Zn<sub>8</sub>Fe<sub>8</sub>MoPt<sub>7</sub>O<sub>32</sub> (space group P-1) by ML-r2SCAN+U and HSE06 → low-frequency dielectric constant 13.2
Ca<sub>4</sub>Ta<sub>2</sub>O<sub>9</sub> (calcium tantalum oxide) (space group P2<sub>1</sub>/c), Mg at the Ta position by ML-r2SCAN with HSE06 band edges (remark: further charges may be stable) → (+/0) defect level above the top of the valence band 1.23 eV
amorphous Hf67Al19Zr14 oxynitride with 28% N by ML-r²SCAN (remark: a learned potential made the glass) → ε<sub>s</sub> 21.0
amorphous Al55Mg21Si12Ti12 oxide by an ML model of a learned potential → ρ 2.93 g cm⁻³